Approximate values from a learned model for known or invented materials (not simulated directly).

We ran ML-r2SCAN on the a-SiO2/a-HfO2 interface with Be–Ce oxide interlayer (cation ratio 50:50) (remark: a learned potential made the glass; this method failed a lab check; the HfO2 is largely crystalline) and found that its threshold shift is -0.32 V.
When HfSi on top of AlGaN2(0001) is calculated with ML-r2SCAN, the interface energy is 0.7 J/m².